Surrogate-model predictions

Ag(110) on top of Gd2Sn2O7(110)
functional: estimated r2SCAN+rVV10
remark: this method failed a lab check: work of separation
interface separation energy: 0.7 J/m2

P41212 Ti5Si4(101) on Pbam Ti9Se2(010)
functional: estimated r2SCAN+rVV10
interface separation energy: 2.9 J/m2

P4/mmm PdHg(110) on Cmcm Y3Ge4(001)
functional: estimated r2SCAN+rVV10
interface separation energy: 1.9 J/m2

Pm-3m Ni3Ge(100) on Pnma TiSi(210)
functional: estimated r2SCAN+rVV10
interface separation energy: 4.9 J/m2